| Crystal | Symmetry | System | Theory | Remark | Result |
|---|---|---|---|---|---|
| C12H8PtCl2N2O4 | P21/c | - | ML-r²SCAN+rVV10 | - | bulk modulus 16.4 GPa |
| CoGa/BeTe(001) Schottky junction | - | - | ML-r2SCAN meta-GGA | - | interface energy 0.92 J/m² |
| CaHfO3/Sr0.5Pb0.5ZrO3 on LaGa0.25Sc0.75O3(001) | - | - | an ML model of a dielectric-dependent hybrid with spin–orbit coupling | this method failed a lab check | hole barrier from the first layer into the second -1.31 eV |
| In0.3125Al0.6875As0.25P0.75/InAlP (In fraction 0.625) interface, (001) orientation, at the in-plane lattice constant of GaAs0.75Sb0.25 | - | - | ML-HSE06 with spin–orbit coupling | this method failed a lab check | electron barrier from the first layer into the second 0.24 eV |
| BiSbO4 | #88 | - | ML-r²SCANh | - | static dielectric constant 36.8 |
| LiCuZnSiSe4 | #82 | - | ML-r²SCAN+rVV10 | - | shear modulus 24.5 GPa |
| SiO2 | #14 | Pd dopant on a Si site, optimal growth conditions for forming the defect | ML-r²SCAN with HSE06 band edges | further charges may be stable | formation energy with Fermi level in mid gap 3.62 eV |
| β-(Al0.375Ga0.625)2O3/β-AlGaO3 interface, (−201) orientation, at the in-plane lattice constant of β-Al0.75In0.25GaO3 | - | - | an ML model of a dielectric-dependent hybrid with spin–orbit coupling | this method failed a lab check | hole barrier from the first layer into the second 0.07 eV |
| U2Mo2N3 | C2/m | - | ML-r2SCAN meta-GGA | - | shear modulus 108 GPa |
| Ca2PI(10-11) grown on ZrSe2(0001) | - | - | ML-r²SCAN+rVV10 with HSE06 band edges | - | valence offset (film less substrate) 0.38 eV |
| Ba8Sr4Ni6Sn4Ge8Bi3 | I4mm | - | ML-r2SCAN meta-GGA | - | estimated band gap 0.00 eV |
| Na2NpF8 | #139 | evaluated at temperature T = 300 K | ML-r²SCAN+rVV10 | - | isotopically pure lattice thermal conductivity 1.25 W/(m K) |
| Mn3Pd2(321) surface | #220 | - | ML-r²SCAN+rVV10 | - | work function 4.19 eV |
| Nb2O5(110) (B-type pentoxide type) covered by RuAl(110) | - | - | ML-r²SCAN+rVV10 with HSE06 band edges | - | electron barrier 0.85 eV |
| Y3Ba4Fe4ScO16 | #1 | - | ML-r2SCAN meta-GGA | - | bulk modulus 132 GPa |
| N-terminated TaN(10−12) (tungsten carbide structure) covered by Ta(110) | - | - | ML-r²SCAN+rVV10 | this method failed a lab check | work of separation 4.27 J/m² |
| Zn5CuPb3(0001) surface | #193 | - | ML-r²SCAN+rVV10 | - | work function 4.12 eV |
| Ba3SrTl8Sn4O24 | P1 | at 300 K | ML-r2SCAN meta-GGA | - | isotopically pure lattice thermal conductivity 2.09 W/(m K) |
| amorphous SiO2/HfO2 with a mixed-oxide dipole layer (50% B, 50% Yb, 3.6×10¹⁴ cations/cm²) | - | - | ML-r2SCAN meta-GGA | a learned potential made the glass; this method failed a lab check; the HfO2 is largely crystalline | threshold shift -0.196 V |
| CdFeSbTe | #160 | - | ML-HSE06 with spin-orbit coupling where it matters, averaged at 300 K, over all directions | - | mean hole mass in HSE06 0.61 mₑ |
| YPd3/diamond(111) Schottky junction | - | - | ML-r2SCAN meta-GGA | - | interface energy 3.64 J/m² |
| In | C2/m | dilute Si solute | ML-r²SCAN+rVV10 | - | heat of solution from its element 1.13 eV |
| TlTiHF6 | #1 | - | ML-r²SCAN and HSE06 | - | static dielectric constant 11.5 |
| NaSn2MoF8 | P-1 | - | ML-HSE06 hybrid DFT | - | estimated band gap 3.58 eV |